Formula; Symmetry; System; Theory; VBM depth below vacuum [eV]
BiLuO3; R-3c; (10-11) surface, from the bulk band edges; ML-DFT-r2SCAN; 5.0